Estimated by a model fitted to DFT

compound; symmetry; case; functional; result
baddeleyite-type HfO2; -; nearest-neighbor pair of substitutional Sr on the Hf sublattice and a Mn_Hf substitution; surrogate HSE06; neutral-state association energy 1.06 eV
alpha-quartz SiO2; P3221; Fe_i interstitial beside a F interstitial; ML-predicted HSE06; energy gain upon F_i(0) + Fe_i(+1) → F_i–Fe_i(+1) 2.33 eV
fluorite CeO2; -; nearest-neighbour configuration of a single Si atom replacing Ce and Re at a site normally held by Ce; ML-estimated HSE06; binding energy (positive if they attract) (Fermi level at mid-gap) 0.66 eV
bixbyite In2O3; -; nearest-neighbor pair of Ca on the In site and Be at an In site; ML-estimated HSE06; binding energy of the -2 complex -0.19 eV
zinc-blende ZnS; -; Cl_i interstitial beside a selenium atom occupying a sulfur site; ML-estimated HSE06; Fermi-level-dependent binding energy at mid-gap 0.18 eV
hexagonal GaN; -; Ti on the Ga sublattice with a single P atom replacing N as its nearest neighbour; surrogate HSE06; binding energy (positive if they attract) (P_N(0) + Ti_Ga(+1) → P_N–Ti_Ga(+1)) 0.08 eV
beta-Si3N4; -; one Ca atom in place of a host Si atom next to O at a site normally held by N; ML-predicted HSE06; pair binding energy for a Fermi level at the conduction band's bottom -1.23 eV
bulk 2H-WS2; -; V_S-Co_i pair; estimated HSE06; binding energy in the neutral charge state 1.55 eV
silicon; -; Hf on Si's site next to S on Si's site; ML-predicted HSE06; binding energy (positive if they attract) (Fermi level at the conduction band's bottom) 1.03 eV
4H-SiC; -; Cl at an interstitial site immediately neighbouring P at a site normally held by Si; estimated HSE06; binding energy (positive if they attract) (between neutral defects) 2.15 eV
zinc-blende SiGe; -; one O atom in place of a host Ge atom as a nearest neighbour of P occupying one Ge site, an ordered alloy; ML-predicted HSE06; binding energy with pair and constituents neutral 0.84 eV
Hf0.5Zr0.5O2 in hafnia's polar orthorhombic form, with Hf and Zr in alternate (001) planes; -; single Co interstitial immediately neighbouring one K atom in an interstitial position; ML-predicted HSE06; reaction energy gain for Co_i(+1) + K_i(+1) → Co_i–K_i(+2) -0.03 eV
hexagonal La2O3; P-3m1; interstitial C next to interstitial Ni; ML-estimated HSE06; binding energy (positive if they attract) (C_i(-2) + Ni_i(0) → C_i–Ni_i(-2)) 0.85 eV
wurtzite AlN; P63mc; Sc substituting for Al directly beside Mg substituting for Al; surrogate HSE06; binding energy for E_F pinned at the valence band's top 0.04 eV
litharge-type SnO; -; complex of substitutional Cu on the Sn sublattice and substitutional P on the O sublattice; surrogate HSE06; complex binding energy, Cu_Sn(0) + P_O(-1) → Cu_Sn–P_O(-1) 0.77 eV
wurtzite ZnO; P63mc; complex of the Li interstitial and Sn at a site normally held by Zn at nearest-neighbour separation; ML-estimated HSE06; binding energy of the pair in charge state +3 -0.95 eV
zircon (ZrSiO4); -; substitutional Na on the Zr sublattice paired with Te substituting for O; ML-estimated HSE06; binding energy (positive if they attract) (Na_Zr(-1) + Te_O(+2) → Na_Zr–Te_O(+1)) 4.18 eV
carbon (C); #227; complex formed by a C self-interstitial and vanadium in an interstitial position; estimated hybrid DFT (HSE06); complex binding energy for p-type limit, EF = Ev (> 0 is attractive) 2.19 eV
zinc-blende InP; -; Y at a site normally held by In in the first coordination shell of P occupying one In site; estimated HSE06; E_B (neutral) 0.25 eV
zinc-blende GaAs; -; nearest-neighbor pair of an extra, interstitial Cl atom and a Cu_Ga substitution; estimated HSE06; neutral complex dissociation energy 1.42 eV
tetragonal SrTiO3; I4/mcm; Be_i interstitial beside Ga replacing a Ti atom; surrogate HSE06; neutral-state association energy 3.26 eV
rutile GeO2; -; B at a site normally held by Ge and substitutional P on the O site side by side; estimated HSE06; complex binding energy for total charge 0 1.62 eV
θ-Al2O3; -; H_i interstitial beside W replacing an Al atom; ML-predicted HSE06; binding energy of the +1 complex 1.22 eV
wurtzite BeO; P63mc; nearest-neighbor pair of an antimony atom occupying a beryllium site and boron at a beryllium site; estimated HSE06; association energy for B_Be(-4) + Sb_Be(-1) → B_Be–Sb_Be(-5) 0.18 eV